Estimates, from a fitted model

Columns: ML-estimated thermal conductivity [W/m·K]; ML-estimated modulus of rigidity [GPa]
Cd2Dy2GeO7, 2.5 52
Sr3Mg3PBr9, 0.58 15
LiCoSb, 14 38
cubic Ni0.87Cu0.13Al2O4 (Fd-3m), 8 80
monoclinic F14Mn3Sr4 (Cm), 1.9 29
RhCe3Li24ClO19, 3.6 51
Pb2MoCl14, 0.70 6.2
EuGe6Pt10, 6.2 48
Tl2NaI3, 0.28 7.1
Y2Ba3Sb4S16, 0.80 18
GdSbSe2O, 1.5 28
SrFBaBiS3, 0.78 25
NdHF10Mn2, 1.4 22
Zn2Hg2Br6O (Fd-3m), 0.43 8
Sn3Cs4S14, 0.9 7.2
CrZn2Ge2P6, 4.0 47
Cr0.7V0.3Si2, 10 150
Pb0.9Sn0.1S, 1.1 28
NdGa1.73Te0.27, 10 46
MnAs3, 4.2 46
AgSe, 2.3 11
Cs4P3Se15, 0.64 6.2
Fe2MgS4, 3.8 25
AgBi0.75Gd0.25SeO, 0.57 29
tetragonal Sm2B4.95Au0.05F21 (P41212), 2.0 15
Ti6HoO8, 3.0 90
HfSbPt, 5.0 48
tetragonal La0.1Ce0.9Te1.85 (P4/nmm), 3.2 28
GdBi3Se6, 0.75 21
NdSb0.8As0.2, 6.1 38
CoZrN, 12 130
Sr2ZnCl2S2, 1.3 22